Compound & Space group & Functional & Remark & Result \\
\hline
ordered Cs₃Lu₃Sb₂.₅As₁.₅ & P-4m2 & ML-r²SCAN+rVV10, quasi-harmonic to first order & - & average linear CTE at 300 K (r2SCAN) 14 ppm/°C \\
vanadium(III) oxyfluoride(011) slab & Pmmn & ML-r²SCAN & - & ionization energy 4.9 eV \\
crystalline Hf3WC4 on amorphous ZrO2 with 2 O/nm² between them & - & ML-r²SCAN & a learned potential made the glass & unrelaxed work of separation 4.2 J/m^2 \\
WP₂/Si(110) metal-semiconductor junction & - & ML-r²SCAN & - & interface energy per unit area 1.4 J/m^2 \\